Machine-learned estimates follow: all values approximate what the named method would give, and none is a calculation or measurement. Some random noise has been added.

Next is a layer of Au(111) on a substrate of BeO(11$\bar{2}$0) with 12.8 atoms of O per square nanometre sandwiched between them (remark: not checked against measurements), where ML-r2SCAN puts the work of adhesion (energy per area to part the interface into relaxed surfaces, leaving the impurity where the energy is lower) at 0.1 J m-2.
For an overlayer of TiAl(101) on Al-terminated V$_{2}$AlC(0001) with B at a coverage of 1/4 ML at the buried interface (remark: this method has passed no lab check, and failed one on pairs that react), the ML-r²SCAN+rVV10 relaxed separation energy per unit area is 3.2 J m-2.
Property: relaxed work of separation (impurity left on the energetically preferred surface); system: the Ni(111)/BaF$_{2}$(111) stack with 7.6e14 Zr atoms per square centimetre between the layers (remark: not checked against measurements); ML-r2SCAN value: about 1.24 J m-2.
The ML-r²SCAN+rVV10 result for the relaxed film-substrate work of separation of Ga(010) on BeO(11$\bar{2}$0) with 1.4e15 N atoms per square centimetre between them (remark: this method failed a lab check: a work of adhesion's change between two substrates) is 0.5 J m-2.
For a system consisting of a film of Sn(100) on Co-terminated CoSi(111) with Cl at a dose of 4.5e14 cm^-2 at the interface (remark: not checked against measurements), the ML-r2SCAN relaxed work of separation is 0.66 J m-2.
Applied to SnO$_{2}$(110) coated with Ru(0001), with 10.9 atoms of N per square nanometre at the boundary (remark: not checked against measurements), ML-r2SCAN gives the relaxed separation work as 0.1 J m-2.
The work of separation that ML-r2SCAN assigns to W(110) on Sc$_{2}$O$_{3}$(110) with 4.4 atoms/nm² of N where the two meet (remark: not checked against measurements) is about 1.0 J m-2.
Density functional theory with ML-r2SCAN puts the separation energy per unit area (after relaxation, impurity kept on the side that minimizes the energy) for Ag(111) deposited over O at a coverage of 0.25 ML on TiN(110) (remark: not checked against measurements) at 0.9 J m-2.
We consider the interface between Ir(111) and Al-terminated Ti$_{3}$AlC$_{2}$(0001) containing 1.1e15 O atoms per square centimetre (remark: this method has passed no lab check, and failed one on pairs that react), for which the ML-r²SCAN+rVV10 work of separation after relaxation is about 3.31 J m-2.
Checked the ML-r2SCAN relaxed film-substrate work of separation for Cu(001) in contact with CoSi(110) across an interface containing an amount of Mg equivalent to 0.78 ML (remark: not checked against measurements) and got 2.3 J m-2.
With exchange and correlation described by ML-r2SCAN, the relaxed work of separation for Au(111) on SrMoO$_{4}$(001) with 9.5e14 atoms/cm² of F trapped beneath the film (remark: not checked against measurements) is about 0.62 J m-2.
In the ML-r2SCAN description of a layer of TiN(001) on a substrate of V$_{2}$C(110) with S at a coverage of 1/3 ML sandwiched between them (remark: not checked against measurements), the relaxed film-substrate work of separation is 0.5 J m-2.
